At the ML-DFT (r2SCAN) level, the (10-11) surface of NaMo6S8 (R-3) shows a surface energy per unit area of 0.44 J/m^2. According to ML-DFT (r2SCAN), orthorhombic La3Au2Si3 (Cmcm, #63) has a Drude plasma frequency of 2.08 eV.